{"formula": "N18H8Ba2Se2", "sg": "P21/c, #14", "xc": "ML-r2SCAN+rVV10 shifted to the HSE06 gap", "Abbe number": 22.7}
{"formula": "Ca2AlZnCuAgRh2", "sg": "I4/mmm, #139", "xc": "ML-DFT (r2SCAN)", "interband ε2 (5 eV)": 4.26}
{"formula": "BiB2As3S9", "sg": "Pmn21", "xc": "ML-DFT (r2SCAN)", "Young's modulus [GPa]": 26.1}
{"formula": "Rb3CrGa7", "sg": "Cm, #8", "xc": "ML-r2SCAN+U", "vibrational free energy (298 K) [meV/atom]": -53}